Q: What does an ML model of a dielectric-dependent hybrid + SOC give for Ca0.5Pb0.5HfO3/BaSnO3, pseudomorphic on LaSc0.25In0.75O3(001) (remark: this method failed a lab check)?
A: The valence band lineup (Ca0.5Pb0.5HfO3 measured from BaSnO3) is 1.45 eV.

Q: What does ML-r²SCAN give for the Ni2B/CdSe(0001) metal-semiconductor junction?
A: The interface energy per unit area is 1.48 J/m2.